* Mg1 Mn1 O6 Zr2 [R3], at T = 300 K: ML-r2SCAN+U heat-carrier mean free path (median) 53 nm
* ordered In0.25Ga0.75N [Cm], at T = 300 K: ML-DFT (r2SCAN) heat-carrier mean free path (median) 303 nm
* Ca2ZnBiAs [P21/m], at 300 K: ML-r2SCAN+rVV10 heat-carrier mean free path (median) 23.5 nm
* In2 S1 Si1 [I-42d], at T = 300 K: ML-r2SCAN+rVV10 heat-carrier mean free path (median) 158 nm
* Cs1 Li6 O6 Ta1 [R-3m], at T = 300 K: ML-DFT (r2SCAN) heat-carrier mean free path (median) 37 nm
* Al1 B1 Ga1 Sb3 [Imm2], at T = 300 K: ML-r2SCAN+rVV10 heat-carrier mean free path (median) 342 nm
* Cs1 N1 O1 Ti1 [Pca21], at T = 300 K: ML-DFT (r2SCAN) heat-carrier mean free path (median) 4.2 nm
* ordered Ba0.4Sr0.6LaF5 [C2/c], at T = 300 K: ML-DFT (r2SCAN) heat-carrier mean free path (median) 14.0 nm